Approximate values from a learned model for real and hypothetical materials (not first-principles results).

ML-r²SCAN run on Sb3Fe5Ag (P-3m1), (10-13) surface finished: surface energy = 0.69 J/m²
ML-r²SCAN run on Au2Bi3Ag2Zn2Al3 (P4/nmm), (102) facet finished: surface energy = 0.59 J/m²
ML-r²SCAN run on MgAl15Te16 (Im-3m), (110) facet finished: surface energy = 0.20 J/m²
ML-r²SCAN run on W4TaSi (P42/mmc), (213) facet finished: surface energy = 3.08 J/m²
ML-r²SCAN run on FeCu2BPd11 (P3m1), (10-10) surface finished: surface energy = 1.61 J/m²
ML-r2SCAN+rVV10 run on Sn2AlTiS6 (P-31c), (10-10) facet finished: surface energy = 0.37 J/m²
ML-r2SCAN+rVV10 run on Pr2InMg (Cmcm), (010) surface finished: surface energy = 0.90 J/m²
ML-r2SCAN+rVV10 run on BiLa4As2P (P2/m), (001) facet finished: surface energy = 1.03 J/m²
ML-r²SCAN run on Fe2Al3Nb3B16 (Pnma), (103) facet finished: surface energy = 2.25 J/m²
ML-r2SCAN+rVV10 run on VMn3S4 (Pm-3m), (210) facet finished: surface energy = 1.09 J/m²
ML-r²SCAN run on WTiO2 (I4/mmm), (101) facet finished: surface energy = 1.18 J/m²
ML-r²SCAN run on LiBS2O8 (Pc), (110) facet finished: surface energy = 0.31 J/m²